Surrogate-model predictions

Crystal  Theory  Remark  Work of separation [J/m²]
P-6m2 WC(10-11) on P4/mmm CoPt(101)  surrogate r²SCAN+rVV10  -  4.24
P6/mmm MgB2(10-11) on F-43m AlSb(111)B  surrogate r²SCAN+rVV10  this method failed a lab check: work of separation  1.32
P6_3/mmc ZrNi3(10-10) on P6_3/mmc Hf2S(10-10)  surrogate r²SCAN+rVV10  -  3.43
Fm-3m PtIn2(110) on Pm-3m Ca3PN(100)  surrogate r²SCAN+rVV10  this method failed a lab check: work of separation  1.32
Fm-3m Rh(110) on R-3c LaAlO3(0001)  surrogate r²SCAN+rVV10  this method failed a lab check: work of separation  1.17
Ia-3d Y3Al5O12(110) on F-43m LiZnN(110)  surrogate r²SCAN+rVV10  -  2.27
Pmmn RuB2(001) on P-3m1 MgI2(01-11)  surrogate r²SCAN+rVV10  this method failed a lab check: work of separation  1.1
P63/mmc Re(0001) on R-3m BaTiF6(11-20)  surrogate r²SCAN+rVV10  this method failed a lab check: work of separation  0.63
P-3m1 Mg3Sb2(10-11) on Fm-3m Li2Te(111)  surrogate r²SCAN+rVV10  -  0.6
P-62m Pd2Si(11-21) on Pmmn Cu3Sn(100)  surrogate r²SCAN+rVV10  -  2.55
Fd-3m YIr2(111) on Pm-3m MgAu(110)  surrogate r²SCAN+rVV10  -  2.81
P6/mmm SrPd5(0001) on P6/mmm ZrB2(10-11)  surrogate r²SCAN+rVV10  -  4.05
P-6m2 TaN(10-10) on Fd-3m C(111)  surrogate r²SCAN+rVV10  this method failed a lab check: work of separation  3.05
Fm-3m Cu(100) on Pnnm CuSe2(001)  surrogate r²SCAN+rVV10  -  2.18
I4/mmm Ca4P2O(001) on Pnma CaSc2O4(001)  surrogate r²SCAN+rVV10  -  0.97
P63/mmc Re(10-11) on P63/mmc Tm(10-11)  surrogate r²SCAN+rVV10  -  3.99